Compound	Method	Electron injection barrier [eV]
Cu(001)/BaWO₄(101) (scheelite type)	ML-r2SCAN+rVV10 with HSE06 band edges	2.4
Ir(001) on SrF2(110) (fluorite structure)	ML-r2SCAN+rVV10 with HSE06 band edges	4.5
La(111) on Mg2SiO4(100) (olivine structure)	ML-r2SCAN+rVV10 with HSE06 band edges	2.0
Rh(001)/ZnTiO₃(101̄4) (ilmenite type)	ML-r2SCAN+rVV10 with HSE06 band edges	1.8
CuAu(101) on AlF3(11−20) (rhombohedral trifluoride structure)	ML-r2SCAN+rVV10 with HSE06 band edges	1.9
Cu₃Au(111)/SrMoO₄(112) (scheelite type)	ML-r2SCAN+rVV10 with HSE06 band edges	1.2
Ce(001) on KBr(001) (rock salt structure)	ML-r2SCAN+rVV10 with HSE06 band edges	1.0
CuZn(110)/NaCl(110) (rock salt type)	ML-r2SCAN+rVV10 with HSE06 band edges	3.0
In(101)/Pb-terminated PbTiO₃(100) (tetragonal perovskite type)	ML-r2SCAN+rVV10 with HSE06 band edges	1.1
Ni(111)/LaGaO₃(120) (orthorhombic perovskite type)	ML-r2SCAN+rVV10 with HSE06 band edges	2.5
Rh(111)/MgO(001) (rock salt type)	ML-r2SCAN+rVV10 with HSE06 band edges	3.9
Pb(001)/MgWO₄(010) (wolframite type)	ML-r2SCAN+rVV10 with HSE06 band edges	0.8
Rh(001) on La-ended La2SiO5(010) (X1 oxyorthosilicate structure)	ML-r2SCAN+rVV10 with HSE06 band edges	2.9
CuZn(110) on Si2N2O(110) (sinoite structure)	ML-r2SCAN+rVV10 with HSE06 band edges	4.2
Ni(001)/AlF₃(112̄0) (rhombohedral trifluoride type)	ML-r2SCAN+rVV10 with HSE06 band edges	2.2
NiAl(110)/Sc₂Si₂O₇(111) (thortveitite type)	ML-r2SCAN+rVV10 with HSE06 band edges	2.0
Ru(0001)/YOF(0001) (rhombohedral oxyfluoride type)	ML-r2SCAN+rVV10 with HSE06 band edges	3.1
Zr(0001) on CaF2(110) (fluorite structure)	ML-r2SCAN+rVV10 with HSE06 band edges	2.8
Be(0001)/MgSiN₂(100) (β-NaFeO2 type)	ML-r2SCAN+rVV10 with HSE06 band edges	3.0
Cu(111)/ZrO₂(110) (polar orthorhombic hafnia structure)	ML-r2SCAN+rVV10 with HSE06 band edges	2.2
Pt(111)/CeO₂(111) (fluorite type)	ML-r2SCAN+rVV10 with HSE06 band edges	1.0
Sn(100)/AlF₃(112̄0) (rhombohedral trifluoride type)	ML-r2SCAN+rVV10 with HSE06 band edges	1.4
Re(0001)/LiNbO₃(112̄0) (lithium niobate type)	ML-r2SCAN+rVV10 with HSE06 band edges	1.1
Ga(010) on YVO4(110) (zircon structure)	ML-r2SCAN+rVV10 with HSE06 band edges	0.3
Pb(001)/KCl(110) (rock salt type)	ML-r2SCAN+rVV10 with HSE06 band edges	2.9
Nb(110)/LaGaO₃(120) (orthorhombic perovskite type)	ML-r2SCAN+rVV10 with HSE06 band edges	1.7
Rh(111) on CeO2(111) (fluorite structure)	ML-r2SCAN+rVV10 with HSE06 band edges	0.9
Pt(111)/C(111) (diamond structure)	ML-r2SCAN+rVV10 with HSE06 band edges	3.9
Pb(001)/PbWO₄(101) (scheelite type)	ML-r2SCAN+rVV10 with HSE06 band edges	1.8
Mo(110) on Si3N4(10−10) (α-silicon nitride structure)	ML-r2SCAN+rVV10 with HSE06 band edges	3.6
Ir(001)/YF₃(010) (β-YF3 type)	ML-r2SCAN+rVV10 with HSE06 band edges	4.5
W(110)/LiF(110) (rock salt type)	ML-r2SCAN+rVV10 with HSE06 band edges	5.5